{"formula": "TbGaSO₄F₂", "sg": "P1", "xc": "ML-r²SCAN+rVV10 shifted to the HSE06 gap", "direct optical absorption onset E_onset at 10 μm⁻¹ [eV]": 6.54}
{"formula": "SrMnV(PO₄)₂F₂", "sg": "P1", "xc": "ML-r²SCAN+U shifted to the HSE06 gap", "direct optical absorption onset E_onset at 10 μm⁻¹ [eV]": 2.34}
{"formula": "C₆H₁₂N₂S₂", "sg": "P2₁/c", "xc": "ML-r²SCAN+rVV10 shifted to the HSE06 gap", "direct optical absorption onset E_onset at 10 μm⁻¹ [eV]": 5.41}
{"formula": "NaMgCrCl6", "sg": "C2", "xc": "ML-r²SCAN+U shifted to the HSE06 gap", "direct optical absorption onset E_onset at 10 μm⁻¹ [eV]": 4.62}
{"formula": "Ti3Al4Co2Te4Se10", "sg": "P2/m", "xc": "ML-r²SCAN shifted to the HSE06 gap+SOC", "direct optical absorption onset E_onset at 10 μm⁻¹ [eV]": 1.66}
{"formula": "Cs2K2Sb2HF", "sg": "P-1", "xc": "ML-r²SCAN+rVV10 shifted to the HSE06 gap", "direct optical absorption onset E_onset at 10 μm⁻¹ [eV]": 2.43}
{"formula": "Rb4MgCl6", "sg": "Im-3m", "xc": "ML-r²SCAN+U+rVV10 shifted to the HSE06 gap", "direct optical absorption onset E_onset at 10 μm⁻¹ [eV]": 7.04}
{"formula": "BiCoO₃", "sg": "Pnma", "xc": "ML-r²SCAN+U shifted to the HSE06 gap", "direct optical absorption onset E_onset at 10 μm⁻¹ [eV]": 2.25}